Properties predicted by machine learning for possibly hypothetical materials

With ML-r²SCAN with HSE06 band edges, we obtain for Ni4B3 on GaN(0001) (remark: this method failed a lab check) an n-type Schottky barrier of 1.3 eV.
With ML-r²SCAN+rVV10, we obtain for WThO<sub>4</sub> (2L) (remark: this method failed a lab check) an interfacial work of separation of 0.47 J/m2.
Calculations on AgRbCl<sub>2</sub> in P1 with ML-r²SCAN+rVV10 yield an effective mass of holes of 1.9 m0.
With ML-r²SCAN+rVV10, we obtain for amorphous Si29Bi50Se21 (remark: a learned potential made the glass) an energy of formation from the elements of 0.0 eV per atom.
Calculations on β-In0.5Ga1.5O3/β-Al1.25Ga0.75O3 on β-Al0.25Ga1.75O3(010) with an ML model of a dielectric-dependent hybrid with spin–orbit coupling (remark: this method failed a lab check) yield a CBO (β-Al<sub>1.25</sub>Ga<sub>0.75</sub>O<sub>3</sub> − β-In<sub>0.5</sub>Ga<sub>1.5</sub>O<sub>3</sub>) of 1.8 eV.
Calculations on Zr<sub>2</sub>Ti<sub>4</sub>Ge<sub>3</sub>C<sub>3</sub> in C2/c with ML-r2SCAN yield an estimated bandgap of 0.0 eV.
Calculations on Ti<sub>3</sub>SeO<sub>10</sub>Te<sub>2</sub> in P2<sub>1</sub> (at T = 300 K) with ML-r2SCAN yield an isotopically pure lattice thermal conductivity of 2.4 W/(m K).
Calculations on amorphous Ho<sub>0.7</sub>Mg<sub>0.3</sub>O<sub>1.35</sub> on 4H-SiC with ML-r²SCAN with hybrid band edges (remark: a learned potential made the glass; this method failed a lab check; 4f levels left out) yield an electron barrier height of -0.1 eV.
With ML-r²SCAN+rVV10 with HSE06 band edges, we obtain for tetragonal ZrH<sub>2</sub>(101) on top of rhombohedral CdCl<sub>2</sub>(0001) (remark: this method failed a lab check) an n-type Schottky barrier of 0.1 eV.
With ML-HSE06, we obtain for lithium substituting for cadmium in CdHgTe<sub>2</sub> in P3m1 (remark: further charges may be stable) a (0/−1) CTL above the VBM of 0.0 eV.
With ML-r2SCAN, we obtain for the crystalline Pd–amorphous HfO<sub>2</sub> interface (remark: a learned potential made the glass) a work of separation with slabs frozen at the interface geometry of 1.1 J/m2.
With ML-r2SCAN, we obtain for amorphous 87MgO-13SiO<sub>2</sub> (mol%) (remark: a learned potential made the glass) a static dielectric constant ε<sub>0</sub> of 9.
Calculations on the PtLaPO (210) surface in Pmn2<sub>1</sub> with ML-r2SCAN yield an E<sub>surf</sub> of 0.8 J/m2.
Calculations on β-Al0.5In0.25Ga1.25O3/β-Al1.5Ga0.5O3 on β-Al1.5In0.25Ga0.25O3(010) with an ML model of a dielectric-dependent hybrid with spin–orbit coupling (remark: this method failed a lab check) yield a CBO (β-Al<sub>1.5</sub>Ga<sub>0.5</sub>O<sub>3</sub> − β-Al<sub>0.5</sub>In<sub>0.25</sub>Ga<sub>1.25</sub>O<sub>3</sub>) of 1.3 eV.
With ML-HSE06, we obtain for a tellurium interstitial in Cd<sub>3</sub>Hf<sub>2</sub>Sb<sub>12</sub>Te<sub>21</sub>Se in P-3m1 (remark: further charges may be stable) a (+1/0) CTL above the VBM of 0.3 eV.
With ML-r²SCAN+rVV10, we obtain for C<sub>9</sub>H<sub>7</sub>Mo<sub>2</sub>N<sub>7</sub>O<sub>6</sub> in P-1 a conduction-band effective mass of 8 m0.
Calculations on Ra<sub>2</sub>PO<sub>6</sub>H<sub>3</sub> in P-62m with ML-r2SCAN yield an effective mass of holes of 4 m0.
With ML-r²SCAN+rVV10, we obtain for Hg5F2 in C2/m a shear modulus of elasticity of 9 GPa.
With ML-r2SCAN, we obtain for Be<sub>2</sub>W<sub>2</sub>C<sub>3</sub> in P6<sub>3</sub>/mmc a formation energy of -0.2 eV per atom.
With ML-r²SCAN+rVV10 with HSE06 band edges, we obtain for a tin-on-cadmium antisite in SnCdSbP in Cc (under the most favorable growth conditions for the defect) (remark: further charges may be stable) a defect formation energy with E<sub>F</sub> halfway between the VBM and CBM of 0.7 eV.
Calculations on MgRh<sub>2</sub>La<sub>2</sub> in Cmce with ML-r2SCAN yield a bulk resistivity at room temperature of 80 μΩ-cm.
Calculations on the Fe2P-type Pd<sub>2</sub>Si(10-10)/cubic GaN(100) interface with ML-r²SCAN+rVV10 (remark: this method failed a lab check) yield a separation work of 3.7 J/m2.
Calculations on Mg4O3F2 in C2/m (at 300 K) with ML-r2SCAN yield an isotopically pure lattice thermal conductivity of 15 W/(m K).
With ML-r2SCAN, we obtain for the Ge(111)–TaNi<sub>2</sub>Ga interface an interface energy per unit area of 0.7 J/m2.